{"compound": "Sn6Ge2AsSe3", "space_group": "Pn-3m", "method": "ML-r2SCAN meta-GGA", "G [GPa]": 30.1}
{"compound": "AuIrV6", "space_group": "Pm-3", "system": "(321) face", "method": "ML-r2SCAN meta-GGA", "surface formation energy [J m-2]": 2.87}